Estimated by a model fitted to DFT

| Compound | System | Theory | Migration enthalpy [eV] |
|---|---|---|---|
| CdTe | mobile interstitial Co carrying total charge +3, zinc-blende | ML-predicted r2SCAN | 0.75 |